Estimates, from a fitted model

Example 2.3. Pb0.06Cd0.94 has an ML-estimated Poisson's ratio of 0.35.